Machine-learning estimates, not calculations

Q: What does estimated r²SCAN+rVV10 give for ZrPtGe(001) grown on TlErS$_{2}$(0001) (remark: this method failed a lab check: work of separation)?
A: The W$_{sep}$ is 1.13 J m⁻².

Q: What does estimated r²SCAN+rVV10 give for Au(100) grown on HfIr$_{3}$(100)?
A: The W$_{sep}$ is 4.15 J m⁻².

Task: estimate the estimated r²SCAN+rVV10 result for Pm-3m MgAu(111) on Im-3m Nb(111).
Answer: W$_{sep}$ 3.72 J m⁻²

Q: What does estimated r²SCAN+rVV10 give for SrHg(100) grown on bcc W(110)?
A: The W$_{sep}$ is 2.47 J m⁻².

Task: estimate the estimated r²SCAN+rVV10 result for R-3m Y2C(0001) on Im-3m W(110).
Answer: W$_{sep}$ 3.21 J m⁻²

Task: estimate the estimated r²SCAN+rVV10 result for Zr$_{5}$Si$_{3}$(10-10) grown on cubic La$_{2}$O$_{3}$(110) (remark: this method failed a lab check: work of separation).
Answer: W$_{sep}$ 1.84 J m⁻²

Task: estimate the estimated r²SCAN+rVV10 result for Ta$_{2}$GaC(0001) grown on Xe(111) (remark: this method failed a lab check: work of separation).
Answer: W$_{sep}$ 0.25 J m⁻²

Task: estimate the estimated r²SCAN+rVV10 result for the Sc(0001)/MoB$_{2}$(10−14) interface (remark: this method has passed no lab check, and failed one on pairs that react).
Answer: W$_{sep}$ 4.25 J m⁻²

Q: What does estimated r²SCAN+rVV10 give for NbIr(101) grown on CuAl$_{2}$(211)?
A: The W$_{sep}$ is 3.84 J m⁻².

Task: estimate the estimated r²SCAN+rVV10 result for BaMoO$_{3}$(110) grown on RbErS$_{2}$(10-14) (remark: this method failed a lab check: work of separation).
Answer: W$_{sep}$ 0.89 J m⁻²

Task: estimate the estimated r²SCAN+rVV10 result for WC(10-11) grown on ScRh$_{3}$(110).
Answer: W$_{sep}$ 4.99 J m⁻²

Q: What does estimated r²SCAN+rVV10 give for the Hf(0001)/C49-structured TiSi$_{2}$(001) interface (remark: this method has passed no lab check, and failed one on pairs that react)?
A: The W$_{sep}$ is 4.07 J m⁻².